ML estimates for known or invented materials:

Sr2SnSe4 (space group Ama2), temp. 300 K by ML-r2SCAN+rVV10 → isotopically pure lattice thermal conductivity 0.6 W/(m K)